| crystal | symmetry | case | method | remark | result |
|---|---|---|---|---|---|
| Rb4PF3 | P4/mmm, #123 | (112) surface plane | ML-r2SCAN+rVV10 | - | ionization energy 1.7 eV |
| Mg4Al11Ge4GaN20 | P1 | - | ML-r²SCAN | - | electronic permittivity 4.4 |
| dimagnesium diphosphate | P2_1/c, #14 | (010) surface plane, from the bulk band edges | ML-HSE | - | ionization energy 8.1 eV |
| Ga5U3O | P6_3/mcm, #193 | (10-11) surface plane | ML-GGA-PBEsol | - | work function 3.8 eV |
| NiZr6O15 | C2/m | - | ML-r²SCAN | - | shear modulus 74 GPa |
| ZnGeMoO6 | P3_2, #145 | - | ML-r2SCAN, quasi-harmonic to first order | - | mean linear thermal expansion at 300 K by r2SCAN 10 10⁻⁶/K |
| Ti2Al5Ge | Cmmm, #65 | - | ML-GGA-PBEsol | - | phonon-limited resistivity at 300 K 14 μΩ cm |
| amorphous Zr61Y39 oxynitride with 50% N | - | - | ML-r2SCAN with HSE06's shift | a learned potential made the glass; this method failed a lab check | estimated Tauc gap 3.1 eV |
| barium manganese arsenide | I4/mmm, #139 | hydrogen interstitial defect (H_i) | an ML model of the study of a defect (r2SCAN+rVV10, against HSE06's band edges) | further charges may be stable | defect's formation energy in mid-gap, under the growth that favours it 1.5 eV |
| In0.75Ga0.25As0.75Sb0.25–CdSe heterointerface on InP(001) | - | - | ML-HSE06 + spin-orbit coupling | this method failed a lab check | hole barrier from the first layer into the second 1.1 eV |
| K5Na3Mo4O16 | P1, #1 | magnesium dopant on a sodium site (MgNa), growth conditions most conducive to defect formation | ML-r2SCAN with HSE06 band edges | further charges may be stable | formation energy with Fermi level in mid gap -0.7 eV |
| Cs4OF2 | Pbam, #55 | - | ML-r2SCAN+rVV10 | - | formation energy -2.2 eV/atom |